Surrogate-model predictions for possibly hypothetical materials

We ran ML-r2SCAN+U+rVV10 on CsK4Rb3Am2Fe6I32 in P-43m and found that its distance to the next conduction band of its spin is 0.01 eV.
We ran ML-DFT (r2SCAN) on hexagonal CNpO5Rb in P63/mmc and found that its distance to the next conduction band of its spin is 0.01 eV.
When monoclinic CuF4Pd in Pc is calculated with ML-DFT (r2SCAN), the distance to the next conduction band of its spin is 0.04 eV.
We ran ML-DFT (r2SCAN) on tetragonal AlCu2F8Na in I422 and found that its distance to the next conduction band of its spin is 0.02 eV.
When monoclinic AgBr2Cl2F5Fe3K in C2/c is calculated with ML-r2SCAN+U+rVV10, the distance to the next conduction band of its spin is 0.03 eV.
We ran ML-r2SCAN+U+rVV10 on monoclinic Li2Ni7O8Se8Tc2 in C2/m and found that its distance to the next conduction band of its spin is 0.08 eV.
We ran ML-r2SCAN+U on V2ZnCrPtO9 in P2 and found that its distance to the next conduction band of its spin is 0.09 eV.
We ran ML-r2SCAN+U+rVV10 on orthorhombic Cl8K5Mn in Cmmm and found that its distance to the next conduction band of its spin is 3.08 eV.